Properties predicted by machine learning for materials that may not exist (not first-principles results):

1. YbSi2 in P21/m, Si and Yb on each other's sites, charge: 0: ML-r2SCAN+rVV10 energy to exchange two nearby atoms 3.93 eV
2. K₃S₈UY₃ in No. 166, sulfur antisite on the yttrium site: ML-HSE (remark: further charges may be stable) transition level above valence band (+1/0) 0.62 eV
3. BaGa₂Mg₃ in No. 71: ML-r²SCAN shear modulus 28.2 GPa
4. Mg₃NiY in No. 11: ML-r²SCAN predicted band gap 0.00 eV
5. AgAsIn₂Se₂ in No. 119, silver antisite on the indium site, under the most favorable growth conditions for the defect: ML-r2SCAN+rVV10 with HSE06 band edges (remark: further charges may be stable) formation energy with Fermi level in mid gap 1.62 eV
6. CaWO₄(001) with a CuPd(110) overlayer: ML-r2SCAN+rVV10 with HSE06 band edges electron barrier 1.49 eV
7. PtSe₂(0001) (P3̄m1)/ZrO₂(100) (P4₂/nmc): ML-r2SCAN+rVV10 (remark: this method failed a lab check) work of separation 0.50 J/m²
8. CrPt3 on GaN(0001): ML-r2SCAN with HSE06 band edges (remark: this method failed a lab check) electron barrier 1.48 eV
9. MoO₄Y in No. 15, (010) facet, from the bulk band edges: ML-HSE ionization energy 6.06 eV
10. Li₂MgS₄Si in No. 15, (101̄) facet: an ML model of the study of adsorption in HSE06 (starting from r2SCAN's structures) adsorption energy of O by HSE06 1.56 eV
11. AgAs₂Ho in No. 129: ML-r²SCAN plasma frequency 5.10 eV
12. a-SiO₂/a-HfO₂ interface with Ba–W oxide interlayer (cation ratio 50:50): ML-r²SCAN (remark: a learned potential made the glass; this method failed a lab check; the HfO2 is largely crystalline) threshold shift -0.815 V
13. AlAs₉PW₈ in No. 71: ML-r²SCAN shear modulus 113 GPa
14. Ir₂La₃Mg₃ in No. 12, (100) facet: ML-RPBE adsorption energy of O by RPBE -2.51 eV
15. TaSe₂ contact to 1L-WSe₂: ML-r2SCAN+rVV10 unrelaxed work of separation 0.32 J/m²
16. Co₃Fe₂Sn₂Zr in No. 5: ML-r²SCAN plasma frequency 2.88 eV